ML estimates (not calculations):

[ML-r2SCAN meta-GGA] Co₀.₇₉Zn₀.₁₁Al₀.₁ metallic glass (remark: a learned potential made the glass): gravimetric density = 8.1 g/cc
[ML-r²SCAN+rVV10] a-Te₀.₇₉Zn₀.₂₁ (remark: a learned potential made the glass): gravimetric density = 5.6 g/cc
[ML-r²SCAN+rVV10] glassy 50.9Al₂O₃-24.6Nb₂O₅-24.6SiO₂ (mol%) (remark: a learned potential made the glass): gravimetric density = 3.6 g/cc
[ML-r2SCAN meta-GGA] amorphous B40Mo35W15N10 (remark: a learned potential made the glass): gravimetric density = 10.0 g/cc